ML estimates for known or invented materials (not calculations):

1. P14H8AgSb5 (C2/c): ML-r2SCAN + SOC SOC-induced valence-band spin splitting 0.00 meV
2. K2ZrI5Br (I4mm): ML-r2SCAN+rVV10 estimated electronic band gap E_g with SOC included 1.62 eV
3. MnFe3O8 (P1): ML-r2SCAN+U and HSE06 largest longitudinal piezoelectric charge coefficient 5.8 pC/N
4. RbTaSiS5 (P-1): ML-r2SCAN+rVV10 energy difference between the first and second conduction bands 0.68 eV